Estimates for ideal, clean interfaces

Si-terminated Mo$_{3}$Si(110) with a Cd(0001) overlayer by ML-predicted r2SCAN+rVV10 (remark: this method has passed no lab check, and failed one on pairs that react) → interface separation energy 1.44 J m⁻²
hexagonal BeO(0001)A grown on trigonal Rb$_{2}$PtC$_{2}$(11-20) by ML-predicted r2SCAN+rVV10 → work of separation per unit area 0.91 J m⁻²
Pnma PtSi(011) on P63/mmc Ti2GaN(0001) by ML-predicted r2SCAN+rVV10 → work of separation per unit area 4.11 J m⁻²
tetragonal BaNb$_{4}$O$_{6}$(001) grown on trigonal Ta$_{2}$C(01-11) by ML-predicted r2SCAN+rVV10 → work of separation per unit area 2.19 J m⁻²
cubic HoTe(100) grown on hexagonal CdSe(10-10) by ML-predicted r2SCAN+rVV10 (remark: this method failed a lab check: work of separation) → work of separation per unit area 0.71 J m⁻²
AlB2-type YbSi$_{2}$(10-11) grown on hexagonal Ti$_{2}$InN(0001) by ML-predicted r2SCAN+rVV10 → work of separation per unit area 3.53 J m⁻²
cubic ZrRh$_{3}$(110) grown on hexagonal Co(10-10) by ML-predicted r2SCAN+rVV10 → work of separation per unit area 4.46 J m⁻²
P4/mbm YB4(001) on Pna21 ZnSiN2(010) by ML-predicted r2SCAN+rVV10 (remark: this method failed a lab check: work of separation) → work of separation per unit area 2.94 J m⁻²
pyrite-type PdAs$_{2}$(111) grown on rhombohedral Ca$_{2}$PI(0001) by ML-predicted r2SCAN+rVV10 (remark: this method failed a lab check: work of separation) → work of separation per unit area 0.57 J m⁻²
tetragonal TaP(001) grown on hexagonal WSe$_{2}$(0001) by ML-predicted r2SCAN+rVV10 (remark: this method failed a lab check: work of separation) → work of separation per unit area 1.58 J m⁻²
Pm-3n W(100) on I4/mcm Mo5Ge3(110) by ML-predicted r2SCAN+rVV10 → work of separation per unit area 5.01 J m⁻²
Fm-3m Co2FeAl(110) on P212121 Ag2GeO3(001) by ML-predicted r2SCAN+rVV10 (remark: this method failed a lab check: work of separation) → work of separation per unit area 2.5 J m⁻²
Pm-3m HoMg(100) on Cmc21 WP2(010) by ML-predicted r2SCAN+rVV10 → work of separation per unit area 3.53 J m⁻²
tetragonal Hf$_{2}$Si(001) grown on cubic YZn(100) by ML-predicted r2SCAN+rVV10 → work of separation per unit area 3.19 J m⁻²
orthorhombic V$_{2}$MoO$_{8}$(010) grown on cubic GaSb(110) by ML-predicted r2SCAN+rVV10 → work of separation per unit area 0.7 J m⁻²
rhombohedral Bi$_{2}$Te$_{2}$Se(0001) grown on monoclinic SrSiO$_{3}$(10-1) by ML-predicted r2SCAN+rVV10 → work of separation per unit area 0.27 J m⁻²